A fitted model's guesses for materials that may not exist

ML-r²SCAN+rVV10 run on melt-quenched amorphous Ta₀.₅₃Sr₀.₃₂Si₀.₁₅O₁.₉₄₅ (remark: a learned potential made the glass) finished: Young's modulus E = 71 GPa
ML-HSE06 run on ScPtSb (space group F-43m, cubic), W dopant on a Sb site (remark: further charges may be stable) finished: (1+/0) defect level above the top of the valence band = 0.1 eV
ML-r²SCAN+rVV10 run on melt-quenched amorphous silicon aluminum boron oxynitride (Al/(Si+Al+B) = 0.18, B/(Si+Al+B) = 0.07, N/(N+O) = 0.1) (remark: a learned potential made the glass) finished: Young's modulus E = 83 GPa
ML-r²SCAN+rVV10 run on α-Al(100)/rock-salt LiF(100) interface (remark: this method failed a lab check) finished: ideal work of separation (W_sep) = 0.2 J/m^2
ML-HSE06 run on Nb₄V₈CrO₁₀ (space group P-6m2, hexagonal) finished: predicted E_gap = 0.0 eV
ML-HSE06 run on Zn₄Si₃Se₁₀ (space group I-42d, tetragonal) finished: predicted E_gap = 3.0 eV
ML-LDA run on LaY₂Mg(10-11) slab (space group R-3m, rhombohedral) finished: surface energy = 1.0 J/m^2
ML-HSE06 + SOC run on junction between Zn₀.₃₇₅Cd₀.₆₂₅Se and In₀.₅Ga₀.₅As₀.₈₁₂₅P₀.₁₈₇₅ (substrate: MgSe(001)) (remark: this method failed a lab check) finished: CBO (second layer relative to the first layer) = -0.1 eV